Estimates from a network trained on simulations for materials that may not exist.

Ta<sub>2</sub>VB<sub>4</sub> (space group Immm)
functional: ML-r²SCAN
spectral reflectance R(λ) at 550 nm: 51 %

Pd6Cu5Ge (space group Immm)
functional: ML-r²SCAN
spectral reflectance R(λ) at 550 nm: 61 %

Ti<sub>2</sub>Nb<sub>5</sub>Rh<sub>5</sub>W<sub>2</sub> (space group P2<sub>1</sub>/m)
functional: ML-r²SCAN
spectral reflectance R(λ) at 550 nm: 61 %

V6AsPt3RhW (space group C222)
functional: ML-r²SCAN
spectral reflectance R(λ) at 550 nm: 61 %

ordered Sr<sub>0.5</sub>Ca<sub>0.5</sub>Pt<sub>2</sub>P (space group P4/mmm)
functional: ML-r²SCAN
spectral reflectance R(λ) at 550 nm: 52 %

Zr2Hf3Pt3 (space group Pmmm)
functional: ML-r²SCAN
spectral reflectance R(λ) at 550 nm: 57 %

Co<sub>4</sub>IrGa<sub>5</sub> (space group P4/mmm)
functional: ML-r²SCAN
spectral reflectance R(λ) at 550 nm: 47 %

dimagnesium stannide (space group Pa-3)
functional: ML-r²SCAN
spectral reflectance R(λ) at 550 nm: 62 %

Al2SbAsPt (space group P3m1)
functional: ML-r²SCAN
spectral reflectance R(λ) at 550 nm: 39 %

Li2Cu2B (space group Immm)
functional: ML-r²SCAN
spectral reflectance R(λ) at 550 nm: 61 %

Ba2Pd3PtMg4 (space group P-4m2)
functional: ML-r²SCAN
spectral reflectance R(λ) at 550 nm: 57 %

La2Pt4AgAs3 (space group P-4m2)
functional: ML-r²SCAN
spectral reflectance R(λ) at 550 nm: 45 %

CaYAg<sub>4</sub> (space group Imm2)
functional: ML-r²SCAN
spectral reflectance R(λ) at 550 nm: 65 %

Rh<sub>3</sub>Ir<sub>2</sub> (space group C2/m)
functional: ML-r²SCAN
spectral reflectance R(λ) at 550 nm: 80 %

Tb<sub>2</sub>Hf<sub>2</sub>P<sub>7</sub>Ir<sub>3</sub>Os<sub>2</sub> (space group P2/m)
functional: ML-r²SCAN
spectral reflectance R(λ) at 550 nm: 44 %

Pd<sub>8</sub>Cu<sub>2</sub>Te (space group Imm2)
functional: ML-r²SCAN
spectral reflectance R(λ) at 550 nm: 60 %